A fitted model's guesses for real and hypothetical materials (not first-principles results):

We ran ML-r²SCAN+rVV10 on Ga₆₈O₉H₂₃ glass (mass density 2.123 g cm⁻³) (remark: a learned potential made the glass) and found that its elastic modulus is 81 GPa. When amorphous Zr82Al10Si8 oxide is calculated with ML-r²SCAN+rVV10 (remark: a learned potential made the glass), the elastic modulus is 135 GPa. We ran ML-r²SCAN+rVV10 on 61.1ZrO₂·27.8Ta₂O₅·11.1Y₂O₃ glass (remark: a learned potential made the glass) and found that its elastic modulus is 117 GPa. We ran ML-r2SCAN meta-GGA on glassy Fe₈₈Cu₆Al₆ (remark: a learned potential made the glass; the modulus is about 15% above a fully relaxed glass's) and found that its elastic modulus is 143 GPa. We ran ML-r²SCAN+rVV10 on amorphous B62Sc17Mg14Mo7 oxide (remark: a learned potential made the glass) and found that its elastic modulus is 67 GPa. We ran ML-r²SCAN+rVV10 on Si₀.₇₂Al₀.₂₈O₁.₃₉₉N₀.₃₀₇ glass (remark: a learned potential made the glass) and found that its elastic modulus is 109 GPa. We ran ML-r²SCAN+rVV10 on Sb₁₆Te₁₄Se₄₉S₂₁ glass (remark: a learned potential made the glass) and found that its elastic modulus is 16.2 GPa. We ran ML-r²SCAN+rVV10 on amorphous Mo46Si29H25 at 1.798 g/cm³ (remark: a learned potential made the glass) and found that its elastic modulus is 141 GPa. We ran ML-r²SCAN+rVV10 on 73B₂O₃·23Li₂O·4Ta₂O₅ glass (remark: a learned potential made the glass) and found that its elastic modulus is 48.7 GPa. We ran ML-r2SCAN meta-GGA on Co₅₉B₄₁ glass (remark: a learned potential made the glass; the modulus is about 15% above a fully relaxed glass's) and found that its elastic modulus is 225 GPa. We ran ML-r²SCAN+rVV10 on Si₃₉N₂₇O₉H₂₅ glass (mass density 2.206 g cm⁻³) (remark: a learned potential made the glass) and found that its elastic modulus is 86 GPa. We ran ML-r²SCAN+rVV10 on amorphous In46Ge21Se33 (remark: a learned potential made the glass) and found that its elastic modulus is 42.8 GPa. When amorphous Co63Si20H10Sc7 at 2.181 g/cm³ is calculated with ML-r²SCAN+rVV10 (remark: a learned potential made the glass), the elastic modulus is 166 GPa. When Ga₃₁Ag₁₇Ge₂₃Se₂₉ glass is calculated with ML-r²SCAN+rVV10 (remark: a learned potential made the glass), the elastic modulus is 55 GPa. When As₃₆Sb₃₄Se₃₀ glass is calculated with ML-r²SCAN+rVV10 (remark: a learned potential made the glass), the elastic modulus is 24.9 GPa. We ran ML-r²SCAN+rVV10 on amorphous W65H24B11 at 2.000 g/cm³ (remark: a learned potential made the glass) and found that its elastic modulus is 223 GPa.